Machine-learning estimates, not calculations

Formula	Functional	Interfacial work of separation [J/m^2]
TiTc(111) on TaB(001)	ML-predicted r2SCAN+rVV10	5.07
YB4(110) on ZrAl3(001)	ML-predicted r2SCAN+rVV10	2.97
TaB(111) on TiRu(110)	ML-predicted r2SCAN+rVV10	4.72
NaNO3(10-14) on AlN(10-10)	ML-predicted r2SCAN+rVV10	1.19